Machine-learning estimates, not calculations

[ML-estimated r2SCAN+rVV10] Si(100)/BiInO3(100) interface: ideal work of separation (W_sep) = 1.86 J/m^2
[ML-estimated r2SCAN+rVV10] P63/mmc MnTe(0001) on R-3m Sr2NBr(0001): ideal work of separation (W_sep) = 0.96 J/m^2
[ML-estimated r2SCAN+rVV10] PtGe(101)/Ir(100) interface: ideal work of separation (W_sep) = 3.91 J/m^2
[ML-estimated r2SCAN+rVV10] cubic ZnS(110)/CaO(100) interface: ideal work of separation (W_sep) = 0.42 J/m^2